Surrogate-model predictions

AgMg(110) on Co-ended CoSi(111) (FeSi structure) / ML-predicted r2SCAN+rVV10 (remark: this method has passed no lab check, and failed one on pairs that react) / work of separation 2.27 J/m²
Pnnm PtGe2(110) on Pm-3m BaSnO3(100) / ML-predicted r2SCAN+rVV10 (remark: this method failed a lab check: work of separation) / work of separation 1.29 J/m²